Surrogate-model predictions

surrogate HSE06 run on β-Si3N4, substitutional lutetium on the silicon sublattice paired with a missing silicon atom finished: binding energy (positive if they attract) (Lu_Si(-1) + v_Si(-2) → Lu_Si–v_Si(-3)) = 0.27 eV
ML-predicted DFT-HSE06 run on diamond-cubic Ge, defect pair of a substitutional zinc atom and interstitial vanadium (remark: shallow levels aren't counted) finished: transition level above valence band (+1/0) = 0.08 eV
surrogate HSE06 run on α-Al2O3, Be_i-Na_i complex (remark: shallow levels aren't counted) finished: +3/+1 transition level relative to the CBM (downward) = 2.77 eV
ML-predicted HSE06 run on w-AlN, Cl interstitial next to As occupying one N site (remark: shallow levels aren't counted) finished: ε(+1/-1) − E_V = 3.32 eV
ML-estimated HSE06 run on β-Ga2O3, Sr on Ga's site next to Zr on Ga's site (remark: shallow levels aren't counted) finished: transition level for +1/0 relative to the VBM = 0.6 eV
ML-predicted HSE06 run on GaN, Au interstitial, q = -1, wurtzite finished: long-range migration barrier = 0.9 eV
surrogate HSE06 run on hexagonal La2O3 (P-3m1), complex of C in place of one O atom and substitutional Fe on the La sublattice finished: binding energy (positive if they attract) (C_O(+4) + Fe_La(-1) → C_O–Fe_La(+3)) = 2.68 eV
surrogate HSE06 run on monoclinic ZrO2 (P21/c), Si substituting for Zr in the first coordination shell of a single Te atom replacing O finished: binding energy for all-neutral constituents = 1.88 eV
ML-predicted HSE06 run on ZB GaAs, nearest-neighbor pair of Ti substituting for Ga and Se replacing an As atom (remark: shallow levels aren't counted) finished: distance of the +1/0 level below the conduction band = 0.02 eV
ML-r2SCAN run on diamond, interstitial O atoms in the 0 charge state finished: kinetic barrier to long-range diffusion = 3.55 eV
surrogate HSE06 run on diamond cubic Si (Fd-3m), Ag_Si substitution paired with Se in place of one Si atom (remark: shallow levels aren't counted) finished: E(+1/0) − E_VBM = 0.42 eV
surrogate HSE06 run on c-In2O3, P_In substitution beside a Ge atom occupying an In site (remark: shallow levels aren't counted) finished: +3/+1 level below the conduction band minimum = 0.28 eV